Rough figures, taken from calculations and perturbed at random

wurtzite AlN (P6$_3$mc), $\mathrm{In_{i}}$ diffusion, q = +3 by approximate DFT-r2SCAN (remark: r2SCAN's barrier changed by +0.38 eV from the smaller supercell to the larger, so it may not be converged in the cell's size; In r2SCAN a form with the displaced host atom further from the guest, or the host further rearranged, lies up to 0.3 eV below the lowest compact form) → migration barrier in the (0 0 1) plane 2.05 eV